amorphous Si77Zr19Co4 oxide; ML-DFT-r2SCAN (remark: a learned potential made the glass); static dielectric constant: 5.6
KNbO3/SrGeO3 on a (001) Ba0.5Sr0.5Hf0.25Sn0.75O3 substrate; an ML model of a dielectric-dependent hybrid+SOC (remark: this method failed a lab check); electron barrier from the first layer into the second: -0.8 eV